Machine-learning estimates for materials that may not exist (not first-principles results):

When Ti5Si2Bi (I4/mcm) is calculated with ML-r2SCAN meta-GGA, the estimated band-gap energy is 0.00 eV.

We ran ML-r2SCAN meta-GGA on a Pd3Cu/a-SiO2 gate stack (remark: a learned potential made the glass; this method failed a lab check) and found that its effective gate work function φ_m,eff is 4.73 eV.

When the (10-10) face of cesium bromide (CsBr) (P63mc) is calculated with ML-r2SCAN meta-GGA, the ionization potential (IP) is 5.70 eV.

When the (10-17) face of dysprosium lutetium copper oxide DyLuCu2O4 (R-3m) (from the bulk band edges) is calculated with ML-HSE06 hybrid DFT (remark: 4f levels left out), the ionization potential (IP) is 5.47 eV.

We ran ML-r2SCAN meta-GGA on the barium strontium indium oxide BaSrIn2O5 (I422) and found that its effective hole mass is 1.09 m0.

We ran ML-r2SCAN+rVV10 on the cerium magnesium sulfide Ce6MgS12 (R-3) and found that its bulk modulus K is 69 GPa.

When silver hexafluorotitanate (Ag2TiF6) (C2/m) is calculated with ML-HSE06 hybrid DFT, the electronic dielectric constant is 2.72.

When the BaCuOF (111) surface (P4/nmm) (from the bulk band edges) is calculated with ML-r2SCAN meta-GGA, the ionization potential (IP) is 3.01 eV.

We ran ML-r2SCAN+U and PBEsol+U on the tantalum zinc molybdenum oxide Ta6ZnMo5O27 (R3) and found that its electronic dielectric constant is 6.17.

When amorphous In15Si60Te25 is calculated with ML-r2SCAN+rVV10 (remark: a learned potential made the glass), the formation energy relative to the pure elements is 0.07 eV per atom.

When Y2Cd3 (I4/mmm) is calculated with ML-r2SCAN meta-GGA, the modulus of rigidity is 28.5 GPa.

We ran ML-r2SCAN with HSE06's shift on amorphous Si47Nb31Zr22 oxide (remark: a learned potential made the glass; this method failed a lab check) and found that its estimated optical gap E_opt from Tauc extrapolation is 4.65 eV.

We ran ML-r2SCAN meta-GGA on the zinc zirconium silicide Zn2ZrSi (Cmcm) and found that its E_form is -0.42 eV per atom.

We ran ML-r2SCAN on a learned potential's paths on Hf_i migration in hafnium tin carbide Hf3SnC (Pm-3m) (path: the easiest) and found that its diffusion barrier is 0.75 eV.

When the (001) surface of BiCuRuO5 (C2/c) is calculated with ML-r2SCAN meta-GGA, the workfunction is 5.36 eV.

When a ZnPt/a-HfO2 gate stack is calculated with ML-r2SCAN meta-GGA (remark: a learned potential made the glass), the work per unit area to separate the interface without relaxation is 1.51 J/m^2.